Machine-learning estimates, not calculations

| Formula | Space group | System | Theory | Remark | Result |
|---|---|---|---|---|---|
| zinc-blende AlAs | F-43m | O_As substitution paired with a Cr atom at an interstitial site | ML-HSE06 | shallow levels aren't counted | E(+1/0) − E_VBM 1.1 eV |
| low quartz (SiO2) | - | nearest-neighbour configuration of the F-on-O substitution and one Zn atom in place of a host Si atom | estimated HSE06 | shallow levels aren't counted | E(+1/0) − E_VBM 0.62 eV |
| wurtzite ZnO | - | one Li atom in place of a host Zn atom adjacent to Se substituting for O | ML-HSE06 | shallow levels aren't counted | location of ε(+1/0) above the valence band edge 0.88 eV |
| monoclinic HfO2 | - | 1NN complex of one Mn atom in an interstitial position with a vacancy left by a missing O atom | ML-estimated HSE06 | shallow levels aren't counted | +5/+4 charge-state transition energy above the VBM 1.47 eV |
| wurtzite AlN | - | Zn on Al's site next to Zr on Al's site | estimated HSE06 | shallow levels aren't counted | +1/0 thermodynamic level (from VBM) 0.4 eV |
| InGaZnO4 | P2/m | one W atom in place of a host Ga atom adjacent to the Cd-on-Ga substitution, an ordered alloy | ML-estimated HSE06 | shallow levels aren't counted | +2/+1 ionization level above the VBM 2.35 eV |
| cubic BN | - | nearest-neighbor pair of a H atom at an interstitial site and Zr substituting for B | estimated HSE06 | shallow levels aren't counted | +2/0 level, VBM-referenced 2.8 eV |
| silicon | - | Se substituting for Si paired with Sb substituting for Si at nearest-neighbour distance | estimated HSE06 | shallow levels aren't counted | transition level above valence band (+1/0) 1.02 eV |
| 3C-SiC | F-43m | single Al atom replacing C in the first coordination shell of an interstitial N atom | estimated HSE06 | shallow levels aren't counted | +1/0 ionization level above the VBM 1.11 eV |
| monoclinic ZrO2 | - | complex of Li in place of one Zr atom and Mg replacing a Zr atom | surrogate HSE06 | shallow levels aren't counted | -3/-5 thermodynamic level (from VBM) 2.37 eV |
| C | Fd-3m | Si_C-Zn_C pair | estimated HSE06 | shallow levels aren't counted | E(+1/0) − E_VBM 0.11 eV |
| alpha-Al2O3 | R-3c | Te_O-Zr_Al complex | estimated HSE06 | shallow levels aren't counted | transition level above valence band (+3/+2) 1.36 eV |
| zinc-blende BAs | - | Be_B-In_B complex | surrogate HSE06 | shallow levels aren't counted | (0/-1) level measured from the valence band maximum 0.19 eV |
| fluorite CeO2 | - | Y_Ce substitutional defect in the first coordination shell of the Cu_i defect | estimated HSE06 | shallow levels aren't counted | ε(+1/0) referenced to the valence band edge 2.04 eV |
| β-Si3N4 | - | complex of Zr at a site normally held by Si and Ti on the Si sublattice at nearest-neighbour separation | estimated HSE06 | shallow levels aren't counted | ε(-2/-3) − E_V 5.52 eV |
| hafnon (HfSiO4) | - | complex of a single Be atom replacing Si and La substituting for Hf at nearest-neighbour separation | surrogate HSE06 | shallow levels aren't counted | -1/-2 level, VBM-referenced 2.06 eV |